Surrogate-model predictions

1. Im-3m W(110) on Fm-3m NiSi2(110): ML-estimated r²SCAN+rVV10 work of separation 4.38 J/m²
2. film of orthorhombic Sr2Ge(010) on tetragonal CdAs2(100): ML-estimated r²SCAN+rVV10 work of separation 1.54 J/m²
3. film of cubic SrPd2(100) on cubic LaRu2(100): ML-estimated r²SCAN+rVV10 work of separation 3.15 J/m²
4. Li(110)–B-terminated Mo2B(001) (CuAl2 type) interface: ML-estimated r²SCAN+rVV10 (remark: this method has passed no lab check, and failed one on pairs that react) work of separation 2.4 J/m²